Neural-network predictions for possibly hypothetical materials (not simulated directly).

We ran ML-r2SCAN on WIrSi (Amm2) and found that its resistivity times mean free path along worst axis is 32.2 ×10⁻¹⁶ Ω m². We ran ML-r2SCAN on PtRuU2 (P42/mmc) and found that its volume is 19.7 Å³/atom. When a Si-on-In substitution in Sn2InBi3Se8 (C2/m) (Δμ at the growth limit of lowest defect ΔH_f) is calculated with ML-r2SCAN+rVV10 with HSE06 band edges (remark: further charges may be stable), the formation energy with Fermi level at valence band top (charge 0) is 1.01 eV. We ran ML-r2SCAN on Ga2Y4O (I4/mmm) and found that its states at Fermi level is 0.230 per eV per atom. We ran ML-r2SCAN+rVV10 with HSE06 band edges on hexagonal BaNiO3(10-10) on a cubic RuS2(100) substrate and found that its conduction offset (film less substrate) is 1.26 eV. We ran ML-r2SCAN on OHf3Ti4N8 (R-3m) and found that its wavelength (dip in reflectance) is 693 nm. When LaSI (Pbca) is calculated with ML-r2SCAN, the cohesive energy is 4.95 eV/atom. We ran ML-r2SCAN+rVV10 on Li2O(111) with a V(110) overlayer (remark: this method failed a lab check) and found that its contact angle is 138 degrees. We ran ML-r2SCAN on Mo11Mn3Ti6C14 (P-3m1) and found that its reflectance (550 nm) is 52.6 %. When Zn5Ag2Nb (Immm) is calculated with ML-r2SCAN, the interband ε2 (1.5 eV) is 23.8. We ran ML-r2SCAN+rVV10 shifted to the HSE06 gap on Cs5Sn4SbSe13 (Cmmm) and found that its efficiency of an ideal solar cell 0.5 μm thick by direct absorption is 21.0 %. We ran ML-r2SCAN on ZnCo9Mg2 (P4/mmm) and found that its unscreened plasma energy of free electrons is 5.25 eV.